In place of calculations or measurements, all entries below give a machine-learned model's estimate of what the named method would yield. Some random noise has been added.

Density functional theory with ML-predicted HSE06 puts the binding energy (positive if they attract) (between neutral defects) for a pair made of scandium in an interstitial position and sulfur in an interstitial position in zinc blende ZnTe at 2.7 eV.
The predicted binding energy (positive if they attract) (between neutral defects) for the (Ru_i–In_Si) defect complex in sinoite (Si2N2O), using ML-predicted HSE06, is 4.8 eV.
For a complex of Si incorporated on the As sublattice and Re incorporated on the Ga sublattice in zinc blende gallium monoarsenide (F-43m), the binding energy (positive if they attract) (between neutral defects) at the ML-predicted HSE06 level of theory is 0.5 eV.
The short answer is that the ML-predicted HSE06 complex binding energy for neutral pair from neutral constituents (positive = bound) for Au on Ti's site next to Pd on Ti's site in rutile TiO2 (P42/mnm) is 0.39 eV.
